Surrogate-model predictions

Au(111) bonded to WSi2(110); ML-estimated r2SCAN+rVV10 (remark: this method has passed no lab check, and failed one on pairs that react); interface separation energy 2.6 J/m2
orthorhombic CaAg(001) covered by hexagonal TaS2(0001); ML-estimated r2SCAN+rVV10; work of separation per unit area 2.07 J/m2
orthorhombic Fe3C(010) covered by hexagonal Ti2AlN(0001); ML-estimated r2SCAN+rVV10; work of separation per unit area 4.87 J/m2
cubic CoSi2(111) covered by cubic RuAl(111); ML-estimated r2SCAN+rVV10; work of separation per unit area 4.72 J/m2
tetragonal CuGaS2(110) covered by cubic NdCd(110); ML-estimated r2SCAN+rVV10 (remark: this method failed a lab check: work of separation); work of separation per unit area 1.92 J/m2
I4/mcm Ir3Si(001) on R-3 MgTiO3(01-12); ML-estimated r2SCAN+rVV10 (remark: this method failed a lab check: work of separation); work of separation per unit area 1.98 J/m2
hexagonal SrAs(10-10) covered by orthorhombic BaPdS2(110); ML-estimated r2SCAN+rVV10; work of separation per unit area 0.75 J/m2
hexagonal YB2(11-20) covered by cubic LaPb3(110); ML-estimated r2SCAN+rVV10; work of separation per unit area 1.78 J/m2
Cmcm ZrSi2(021) on R3m NiS(11-20); ML-estimated r2SCAN+rVV10; work of separation per unit area 2.1 J/m2
orthorhombic GeS(100) covered by orthorhombic MgB4(001); ML-estimated r2SCAN+rVV10; work of separation per unit area 1.3 J/m2
rhombohedral ZnTiO3(0001) covered by cubic Cu3Au(111); ML-estimated r2SCAN+rVV10 (remark: this method failed a lab check: work of separation); work of separation per unit area 1.1 J/m2
cubic Co2MnGa(110) covered by tetragonal WSi2(110); ML-estimated r2SCAN+rVV10; work of separation per unit area 4.19 J/m2
Cu(111) bonded to TiAl-terminated Ti3AlN(111); ML-estimated r2SCAN+rVV10 (remark: this method has passed no lab check, and failed one on pairs that react); interface separation energy 3.69 J/m2
Fe(110) on Mg-ended MgB2(0001) (aluminium diboride structure); ML-estimated r2SCAN+rVV10 (remark: this method has passed no lab check, and failed one on pairs that react); interface separation energy 3.11 J/m2
orthorhombic KO(111) covered by hexagonal Ti2GaC(0001); ML-estimated r2SCAN+rVV10 (remark: this method failed a lab check: work of separation); work of separation per unit area 0.48 J/m2
cubic LiTl(100) covered by cubic LaSe(100); ML-estimated r2SCAN+rVV10; work of separation per unit area 0.95 J/m2
orthorhombic RuAl2(001) covered by tetragonal CuAu(110); ML-estimated r2SCAN+rVV10 (remark: this method failed a lab check: work of separation); work of separation per unit area 3.04 J/m2
orthorhombic FeSi2(010) covered by tetragonal TeO2(100); ML-estimated r2SCAN+rVV10; work of separation per unit area 1.22 J/m2
trigonal Co2AlSi2(0001) covered by tetragonal Mn2Au(001); ML-estimated r2SCAN+rVV10; work of separation per unit area 3.5 J/m2
rhombohedral KLuS2(0001) covered by TaN(11-20) (P-6m2); ML-estimated r2SCAN+rVV10 (remark: this method failed a lab check: work of separation); work of separation per unit area 0.3 J/m2
Ce(001) bonded to B-terminated HfB2(0001); ML-estimated r2SCAN+rVV10 (remark: this method has passed no lab check, and failed one on pairs that react); interface separation energy 5.06 J/m2
orthorhombic PdGe(101) covered by orthorhombic Cr3C2(001); ML-estimated r2SCAN+rVV10; work of separation per unit area 3.3 J/m2
Pt3Sn(111) bonded to PbF2(111); ML-estimated r2SCAN+rVV10 (remark: this method failed a lab check: a work of adhesion's change between two substrates); interface separation energy 0.73 J/m2
cubic CsCl(110) covered by cubic Ag(111); ML-estimated r2SCAN+rVV10 (remark: this method failed a lab check: work of separation); work of separation per unit area 0.39 J/m2